Rough figures, taken from calculations and perturbed at random.

The conduction band offset of the film with respect to the substrate obtained with approximate r²SCAN+rVV10 with HSE06 band edges for a FeSe2(101)/ZnSe(110) junction is about 0.2 eV.
Checked the approximate HSE06 binding energy (positive if bound) for neutral pair from neutral constituents for In on Si's site next to interstitial Na in diamond cubic Si (Fd-3m) and got 1.91 eV.
The approximate PBE0 number for the (0/-1) acceptor level above the valence band of S on N's site next to Zn on Al's site in wurtzite AlN (P63mc) (remark: at or just beyond a band edge in HSE06) is about 5.76 eV.
Method: approximate HSE06; property: barrier to long-range migration in three dimensions; structure: boron-vacancy-assisted migration of boron-site gallium in zinc-blende BN (q=-3); value: about 3.6 eV.
Next is a Σ13(510) grain boundary in molybdenum with sulfur occupying interstitial position 1 and oxygen occupying interstitial position 2, where approximate r2SCAN puts the per-defect segregation energy at -2.58 eV.
[approximate r2SCAN] The (0 0 1) in-plane migration barrier for Ta migration by the interstitial mechanism in SnO2 (P42/mnm, rutile, charge +3) (remark: At the lowest form or the saddle a carrier is only weakly bound, and spreads over much of the supercell) is about 1.3 eV.
When B in place of Al or Ga at the interface of Al0.25Ga0.75N on GaN(0001) (2.85×10¹⁴ per cm²) is treated with approximate r2SCAN, the interfacial segregation energy relative to bulk GaN is about -0.02 eV.
The approximate r²SCAN+rVV10 with HSE06 band edges functional places the valence band offset of the film with respect to the substrate for a RbTbS2(10-14)/AlSb(110) junction (remark: 4f levels left out) at -1.81 eV.
With approximate r2SCAN, the binding energy (positive if bound) for C(Al)^{••} + Ca(Al)^{•} ⇌ (C(Al)–Ca(Al))^{•••} for the C(Al)–Ca(Al) center in alpha-Al2O3 (R-3c) is 0.45 eV.
This section concerns interfacial Se occupying As or P lattice sites in the In0.5Ga0.5P/GaAs(001) heterostructure (1.56·10¹⁴ at./cm²), whose impurity energy difference (In0.5Ga0.5P bulk minus GaAs bulk) in approximate r2SCAN is -0.16 eV.
If approximate r2SCAN is used for P on C's site next to S on C's site in C (Fd-3m), the resulting metastable (+1/0) donor level above the valence band is 3.05 eV.
We report the approximate r2SCAN (-1/-2) double acceptor level above the valence band for B on C's site next to Mg on Si's site in 4H-SiC (P63mc) (remark: B_C–Mg_Si can rearrange into a lower defect) as 1.23 eV.
Our approximate HSE06 estimate of the metastable (+1/0) donor level above the valence band for the Si(Hf)–Ta(Hf) center in o-HfO2 (Pca2_1) is 5.03 eV.
The value we adopt for the approximate r2SCAN metastable (+1/0) donor level above the valence band of Ge on Al's site next to Zr on Al's site in wurtzite AlN (P63mc) is about 3.3 eV.
If you need the valence band offset of the first layer with respect to the second layer for the AlSb/Ga0.875Al0.125Sb heterojunction (substrate: Al0.125Ga0.875Sb(110)), approximate HSE06+SOC gives -0.3 eV.
For a system consisting of the ZnSe/Cd0.4375Zn0.5625S heterojunction (substrate: ZnSe(001)), the approximate HSE06+SOC valence band offset of the first layer with respect to the second layer is 0.79 eV.
